Surrogate-model predictions

formula & theory & remark & ideal work of separation (W$_{sep}$) [J/m^2] \\
\hline
marcasite-type CuSe$_{2}$(001)/marcasite-type NiSb$_{2}$(010) interface & ML-estimated r2SCAN+rVV10 & - & 1 \\
TiSi$_{2}$(010) [Cmcm]/orthorhombic CsCuO(110) interface & ML-estimated r2SCAN+rVV10 & this method failed a lab check: work of separation & 0.5 \\